Estimates, from a fitted model

compound | ML-estimated fundamental gap [eV]
C$_{10}$H$_8$F$_3$NV is 2.2
NaAlP$_{0.4}$As$_{1.6}$S$_6$ is 2.6
Li$_2$FeSnSe$_4$ is 1.3
Mg$_2$Ge$_{0.7}$C$_{2.3}$ is 2.0
TeF5.99Cl0.01 is 6.7
Mn$_{0.6}$Pt$_{0.4}$Se (Fm-3m, No. 225) is 1.0
WSe1.68Te0.32 is 1.5
BaCuScO$_3$ is 3.3
MnIn$_{0.04}$Ga$_{1.96}$S$_4$ (I-4, No. 82) is 3.5
Cs$_2$AgBi$_{0.02}$Sb$_{0.98}$Br$_6$ is 2.1
Cd0.16Hg0.84O is 2.1
Mn2.7Mg0.3Fe2Ge3O12 is 2.1
In0.6Ga0.8As0.2P0.4 is 0.8
Nd0.3La0.7LuO3 is 5.4
Mg$_{2.8}$CdHg$_{0.2}$Te$_4$ (F-43m, No. 216) is 2.4
YZnSnP$_3$ is 1.1
BaO$_{1.84}$S$_{0.16}$ is 3.6
CsHgSbS3 is 2.3
YCu$_{0.6}$Ag$_{0.4}$Te$_2$ is 1.0
AgGaSiS$_4$ is 3.4
Er$_2$ZnSe$_4$ is 1.9
BaNd2Ti2.4Ru0.6O10 is 2.2
PbTi(SnO$_3$)$_3$ is 3.3
Ga2Ge0.3Sn0.7O5 is 4.5
LiIn$_2$AgO$_4$ is 2.7
Eu13O20 is 4.5
Sr$_{8.007}$Ge$_{1.983}$Si$_{0.06}$Bi$_{7.949}$Se$_{24}$ is 0.72
Cu$_{12}$Ge$_{17}$(B$_4$O$_{29}$)$_2$ is 3.5
Al$_4$Pb$_3$O$_{12}$ (I-43d, No. 220) is 2.9
Al$_{0.56}$Ga$_{0.44}$P is 2.4
Ge$_6$H$_3$C$_3$N$_{10}$ is 4.1
Si0.2Te0.34Pb0.66Se0.8 is 0.8